glassy silicon magnesium titanium oxynitride (Si0.65Mg0.22Ti0.13O1.526N0.17)
functional: ML-DFT-r2SCAN
remark: a learned potential made the glass
predicted Eg including tail states: 2.57 eV

glassy Ge0.75Al0.15Y0.1O1.88
functional: ML-DFT-r2SCAN
remark: a learned potential made the glass
predicted Eg including tail states: 3.68 eV

glassy Se0.82Sb0.18
functional: ML-DFT-HSE06
remark: a learned potential made the glass
predicted band gap Eg excluding band-tail states: 1.57 eV

amorphous Si42Se58
functional: ML-DFT-HSE06
remark: a learned potential made the glass
predicted band gap Eg excluding band-tail states: 2.73 eV

glassy Al0.55Si0.35Sc0.1O1.68
functional: ML-DFT-HSE06
remark: a learned potential made the glass
predicted Eg including tail states: 5.58 eV

glassy silicon scandium oxynitride (Si0.73Sc0.27O1.624N0.161)
functional: ML-DFT-r2SCAN
remark: a learned potential made the glass
predicted Eg including tail states: 3.67 eV

glassy Si0.45La0.4Al0.15O1.72
functional: ML-DFT-HSE06
remark: a learned potential made the glass
predicted Eg including tail states: 5.71 eV

glassy aluminum silicon oxynitride (Al0.72Si0.28O1.384N0.171)
functional: ML-DFT-HSE06
remark: a learned potential made the glass
predicted Eg including tail states: 4.64 eV